ML-DD-RSH-CAM gives a H interstitial defect in In3GaAs4 (space group P-43m, no. 215) (remark: further charges may be stable) a (+/0) charge transition level above the VBM of 0.63 eV.
ML-BEEF-vdW, on RPBE's structures gives the (201) surface plane of MgIr2Zn (space group C2/m, no. 12) a ΔE_ads of H* (DFT, BEEF-vdW) of -0.69 eV.
ML-r2SCAN+rVV10 predicts that Cu3Au(111)/anti-rutile-structured Ti2N(111) (remark: this method failed a lab check) has a separation work of 2.71 J/m2.
ML-r2SCAN+rVV10 predicts that Cs3Y2CdGa2Te7 (space group C2, no. 5) has a bulk elastic modulus of 22.7 GPa.
ML-r2SCAN+rVV10 predicts that the (102) surface plane of Pd2SeS (space group P4_2/mcm, no. 132) has a work function Φ of 5.48 eV.
ML-HSE06 hybrid DFT gives an As atom occupying a Ge lattice site in germanium diselenide (space group I-42d, no. 122) (remark: further charges may be stable) a (+/0) charge transition level above the VBM of 1.14 eV.
ML-HSE06 hybrid DFT gives Al3Rh5O12 (space group P1, no. 1) an estimated E_gap of 2.95 eV.
ML-r2SCAN meta-GGA predicts that the CrB/c-BN(001) metal-semiconductor junction has a specific interfacial energy of 4.97 J/m2.
ML-r2SCAN meta-GGA gives Mg2TeS (space group P-4m2, no. 115) a mean linear CTE at 300 K of 5.8 ×10⁻⁶ K⁻¹.
ML-r2SCAN meta-GGA gives BaNi3Se4 (space group Pm-3n, no. 223) a rigidity modulus of 27.1 GPa.
ML-r2SCAN+rVV10 with HSE06 band edges gives the Ru4Si3(010) (Pnma)/MgO(100) (Fm-3m) interface (remark: this method failed a lab check) an electron injection barrier of 3.58 eV.
ML-r2SCAN meta-GGA predicts that the (110) surface of CoSnCl2F2 (space group P4mm) has an ionisation energy of 6.33 eV.